Machine-learning estimates, not calculations

Crystal & Symmetry & Case & Functional & Result \\
\hline
α-quartz SiO2 & - & S on O's site next to interstitial F & ML-HSE06 & binding energy (Fermi level at the conduction band's bottom) 0.57 eV \\
wurtzite AlN & - & Hf on Al's site next to Mo on Al's site & surrogate HSE06 & fixed-charge binding energy for Hf_Al(-1) + Mo_Al(-1) → Hf_Al–Mo_Al(-2) 1.41 eV \\
cubic Y2O3 & Ia-3 & substitutional Mn on the Y sublattice next to a H atom at an interstitial site & ML-estimated HSE06 & neutral complex dissociation energy 3.51 eV \\
4H-SiC & - & Al on C's site next to Mg on Si's site & surrogate HSE06 & binding energy (positive if they attract) (Fermi level at the valence band's top) 2.21 eV \\
theta-Al2O3 & C2/m & Sn atom occupying an Al site beside S substituting for O & estimated HSE06 & pair binding energy (S_O(+2) + Sn_Al(+1) → S_O–Sn_Al(+3)) -1.06 eV \\
HfZrO4 & Pc & Mg-on-Zr substitution as a nearest neighbour of the Ge-on-Zr substitution, an ordered alloy & estimated HSE06 & pair binding energy (Ge_Zr(0) + Mg_Zr(-2) → Ge_Zr–Mg_Zr(-2)) 0.25 eV \\
rutile SnO2 & - & substitutional Ga on the Sn sublattice paired with W in place of one Sn atom & ML-HSE06 & Fermi-level-dependent binding energy at the valence band's top 0.03 eV \\
hexagonal BN & - & Si in place of one B atom beside In on the B site & ML-estimated HSE06 & binding energy of the complex formed via In_B(0) + Si_B(+1) → In_B–Si_B(+1) 0.25 eV \\
2H-WSe2 & P63/mmc & Cu_W substitutional defect in the first coordination shell of the Ta_W substitutional defect & ML-predicted HSE06 & stabilization energy of the pair in Cu_W(+1) + Ta_W(-1) → Cu_W–Ta_W(0) 0.52 eV \\
silicon & - & complex of fluorine at a silicon site and iron on the silicon site & ML-HSE06 & binding energy for F_Si(+2) + Fe_Si(0) → F_Si–Fe_Si(+2) 1.15 eV \\
β-Si3N4 & - & complex of a single B atom replacing Si and the C-on-Si substitution at nearest-neighbour separation & ML-HSE06 & pair binding energy at total charge 0 0.92 eV \\
monoclinic HfO2 & - & La substituting for Hf as a nearest neighbour of F at an interstitial site & estimated HSE06 & energy released by the reaction La_Hf(-1) + F_i(-1) → La_Hf–F_i(-2) 0.43 eV \\